Surrogate-model predictions for possibly hypothetical materials

## Bi(0001)/B-terminated TaB$_{2}$(0001) stack
ML-r²SCAN+rVV10 results
remark: this method failed a lab check
work of separation: 0.82 J/m²

## Pd(111)/Co-terminated CoSi(111) stack
ML-r²SCAN+rVV10 results
remark: this method failed a lab check
work of separation: 3.85 J/m²

## Ru(0001)/IrO$_{2}$(101) stack
ML-r²SCAN+rVV10 results
remark: this method failed a lab check
work of separation: 3.38 J/m²

## Ir(001)/Ca-terminated CaTiO$_{3}$(010) stack
ML-r²SCAN+rVV10 results
remark: this method failed a lab check
work of separation: 1.40 J/m²